Machine-learning estimates, not calculations

| formula | symmetry | system | functional | remark | result |
|---|---|---|---|---|---|
| monoclinic zirconium oxide | - | complex of Na in an interstitial position and C replacing O | ML-HSE06 | - | binding energy E_b for C_O^{3+} + Na_i^{+} -> (C_O-Na_i)^{4+} (positive means attraction) -0.39 eV |
| zircon (ZrSiO4) | - | complex of P replacing O and Ge replacing Si | ML-estimated HSE06 | - | binding energy E_b for neutral defects (positive means attraction) 0.56 eV |
| beta-gallia | - | complex of Se replacing O and Mo replacing Ga | ML-HSE06 | - | binding energy E_b for Mo_Ga^{2+} + Se_O^{0} -> (Mo_Ga-Se_O)^{2+} (positive means attraction) 0.02 eV |
| α-quartz SiO2 | P3221 | Al on Si's site next to Y on Si's site | surrogate HSE06 | shallow levels aren't counted | (0/+) donor level above the valence band 1.07 eV |
| corundum (aluminium oxide) | - | complex of S replacing O and N replacing O | ML-estimated HSE06 | shallow levels aren't counted | (3+/4+) transition level above the valence band 0.37 eV |
| w-aluminium nitride | - | complex of Li in an interstitial position and Li replacing Al | ML-HSE06 | - | binding energy E_b for neutral defects (positive means attraction) 5.87 eV |
| diamond-cubic carbon | - | migration of the Cd interstitial, q = 0 | ML-estimated r²SCAN | - | migration barrier 4.42 eV |
| α-gallium(III) nitride | - | complex of F in an interstitial position and Sr replacing Ga | surrogate HSE06 | - | binding energy E_b for Sr_Ga^{-} + F_i^{+} -> (Sr_Ga-F_i)^{0} (positive means attraction) 1.26 eV |
| hafnium zirconate | #7 | complex of S replacing O and B replacing Zr, ordered arrangement of the alloy atoms | ML-estimated HSE06 | shallow levels aren't counted | (5+/7+) transition level above the valence band 0.94 eV |
| indium gallium zinc oxide | #10 | complex of Te replacing O and Na replacing In, ordered arrangement of the alloy atoms | ML-predicted HSE06 | - | binding energy E_b for n-type limit, E_F = E_c (positive means attraction) 0.46 eV |
| m-hafnium dioxide | - | complex of F in an interstitial position and As replacing O | ML-HSE06 | - | binding energy E_b for Fermi level at the host's own trapped hole's level (positive means attraction) 1.19 eV |
| cubic Y2O3 | Ia-3 | Ag on Y's site next to Si on Y's site | ML-predicted HSE06 | - | binding energy E_b for Ag_Y^{2-} + Si_Y^{+} -> (Ag_Y-Si_Y)^{-} (positive means attraction) 0.99 eV |